Within ML-HSE, hexagonal Ba$_{3}$Sr$_{3}$Te$_{4}$Ga$_{2}$ in P$\bar{6}$2m is found to have an electronic part of the relative permittivity (ε$_{el}$) of 7.06.
Within ML-r²SCAN, Al4Te3Ir3O20 in C2/c is found to have a bulk modulus B$_{0}$ of 211 GPa.
an orthorhombic Cr$_{3}$C(011)/orthorhombic LaScO$_{3}$(001) Schottky contact, fit 2 was studied in ML-r²SCAN+rVV10 with HSE06 band edges (remark: this method failed a lab check), where its Schottky barrier Φ$_{n}$ equals 1.83 eV.
triclinic Zr$_{2}$O$_{3}$(CO$_{3}$) in P$\bar{1}$ was studied in ML-r²SCAN+rVV10, where its E$_{f}$ equals -2.95 eV atom⁻¹.
PbZr$_{0.75}$Sn$_{0.25}$O$_{3}$/Sr$_{0.5}$Ca$_{0.5}$ZrO$_{3}$ grown on Ba$_{0.5}$Pb$_{0.5}$Hf$_{0.75}$Sn$_{0.25}$O$_{3}$(001) was studied in an ML model of a dielectric-dependent hybrid + spin-orbit coupling (remark: this method failed a lab check), where its conduction-band offset (Sr$_{0.5}$Ca$_{0.5}$ZrO$_{3}$ minus PbZr$_{0.75}$Sn$_{0.25}$O$_{3}$) equals 1.32 eV.
Within ML-r²SCAN, amorphous 29Ta$_{2}$O$_{5}$·31CaO·20.6MgO·19.4TiO$_{2}$ (remark: a learned potential made the glass) is found to have a low-frequency dielectric constant of 17.4.
Within ML-r²SCAN, cubic NbPd in Pm$\bar{3}$m is found to have a bulk modulus B$_{0}$ of 200 GPa.
hexagonal Sr(10$\bar{1}$0) covered by rhombohedral PrAlO$_{3}$(11$\bar{2}$0) was studied in ML-r²SCAN+rVV10 (remark: this method failed a lab check), where its W$_{sep}$ equals 1.25 J/m^2.
The (110) surface of CdI2 in I-42d was studied in ML-r²SCAN+rVV10, where its E$_{vac}$ − E$_{VBM}$ equals 6.60 eV.
The (001) surface of In2CO2S3 in Pnma (from the bulk band edges) was studied in ML-HSE, where its E$_{vac}$ − E$_{VBM}$ equals 7.00 eV.
Ti$_{0.9}$Zn$_{0.1}$O$_{1.9}$ deposited on 4H-SiC was studied in ML-r²SCAN with hybrid band edges (remark: a learned potential made the glass; this method failed a lab check), where its CBO (Ti$_{0.9}$Zn$_{0.1}$O$_{1.9}$ relative to 4H-SiC) equals -0.36 eV.
Within ML-DD-RSH-CAM, substitutional Y on the Ge site (Y$_{\mathrm{Ge}}$) in orthorhombic GeS$_{2}$ in Fdd2 (remark: further charges may be stable) is found to have a (0/-) CTL above the VBM of 1.72 eV.